Calculated results with some random noise added

A complex of Sn at a Hf site and a W atom occupying a Hf site in monoclinic HfO2 was studied in approximate HSE06, where its ε(0/-2) above the valence band maximum equals 4.06 eV.